Estimated by a model fitted to DFT

At the ML-predicted HSE level, a N_O-S_O pair in o-HfO2 (Pca21) shows a complex binding energy for N_O^••• + S_O^•• -> (N_O-S_O)^••••• (positive means attraction) of 1.26 eV. At the ML-r²SCAN level, carbon-vacancy-assisted migration of carbon-site sulfur in SiC (F-43m) (3C, q=+2) shows a migration barrier of 5.32 eV. According to estimated HSE, a Si_Zr-Sn_Zr pair in m-ZrO2 has a complex binding energy for Si_Zr^• + Sn_Zr^× -> (Si_Zr-Sn_Zr)^• (positive means attraction) of 0.31 eV. According to surrogate HSE, a K_Al-Sn_Al pair in alpha-Al2O3 (R-3c) (remark: shallow levels aren't counted) has a donor ionization energy (+1/0) of 6.76 eV. At the ML-HSE level, an Ag_Si-Li_i pair in diamond cubic Si (remark: shallow levels aren't counted) shows an acceptor ionization energy (0/-1) of 0.77 eV. According to surrogate r²SCAN, selenium hopping between interstitial positions in InP (F-43m) (zinc-blende, q=0) has a migration barrier of 0.94 eV. At the surrogate HSE level, a C_O-N_i pair in monoclinic Ga2O3 shows a complex binding energy for C_O^•••• + N_i^× -> (C_O-N_i)^•••• (positive means attraction) of 1.64 eV. At the ML-estimated HSE level, molybdenum hopping between interstitial positions in GaN (P63mc) (wurtzite, q=+1) shows a migration barrier of 1.4 eV.